Estimates from a network trained on simulations for materials that may not exist

[ML-DFT-r2SCAN] TlHgAs3S6 [P21/c]: hole mass = 1.84 m_e
[ML-r2SCAN+U] triclinic Ti6Cr2O15 [P-1, triclinic]: hole mass = 16.9 m_e
[ML-r2SCAN+rVV10] KRbNa2NpUBr12 [R-3m]: hole mass = 26.1 m_e
[ML-r2SCAN+rVV10] orthorhombic AlKRb2Sb2 [Ibam, orthorhombic]: hole mass = 1.41 m_e
[ML-r2SCAN+U] CaCoCu3AgSnO6 [R-3m]: hole mass = 3.6 m_e
[ML-DFT-r2SCAN] monoclinic Ba2As2PdCO11 [P2, monoclinic]: hole mass = 7.2 m_e
[ML-DFT-r2SCAN] AlCr2Cu3O6 [R-3m]: hole mass = 3.8 m_e
[ML-DFT-r2SCAN] triclinic BiIrO6H2 [P-1, triclinic]: hole mass = 1.39 m_e